# Output of a DFT surrogate for known or invented materials

With ML-GGA-PBEsol, we obtain for V2SeS3 in C2/m a heat of formation of -0.9 eV atom⁻¹.

Calculations on the 4H SiC(0001)A/SnS2(0001) interface with ML-r²SCAN+rVV10 with HSE06 band edges yield a VBO (SiC relative to SnS2) of -0.2 eV.

With ML-r2SCAN meta-GGA, we obtain for Ba2AcYAg2Te6 in Cmcm an electronic contribution to the dielectric constant of 7.5.

With ML-r²SCAN+rVV10, we obtain for a dilute Y solute in Ir in R-3m a dissolution energy from the elemental solute of -0.5 eV.

Calculations on the interface of BaHf0.5Ti0.5O3 with SrZrO3 on SrHfO3(001) with an ML model of a dielectric-dependent hybrid with spin–orbit coupling (remark: this method failed a lab check) yield a CBO (SrZrO3 relative to BaHf0.5Ti0.5O3) of 1.3 eV.

With ML-r²SCAN with HSE06 band edges, we obtain for the F self-interstitial in KBF4 in Pnma (remark: further charges may be stable) a (0/1-) thermodynamic transition level above the valence band edge of 3.6 eV.

With ML-r²SCAN+U, we obtain for YFeBi4SeO12 in P-6m2 (absolute temperature 300 K) a lattice thermal conductivity without isotope scattering of 2.5 W/(m·K).

Calculations on a ZrTe(10-10)/YAlO3(100) stack with ML-r²SCAN+rVV10 with HSE06 band edges (remark: this method failed a lab check) yield an electron barrier height of 4.1 eV.

Calculations on a-B2O3-TiO2 (39.9 mol% B2O3, balance TiO2) with ML-r²SCAN+rVV10 (remark: a learned potential made the glass) yield a density of 2.8 g/cc.

With ML-r²SCAN+rVV10 with HSE06 band edges, we obtain for single-layer PtS2/Mg(10-10) (remark: this method failed a lab check) an electron barrier height of 1.1 eV.

With ML-r²SCAN+rVV10, we obtain for BL AlI (remark: this method failed a lab check) a separation work of 0.19 J/m^2.

Calculations on Cs2Li2P2S6 in C2/m with ML-G0W0 with spin-orbit coupling yield a predicted Eg of 4.7 eV.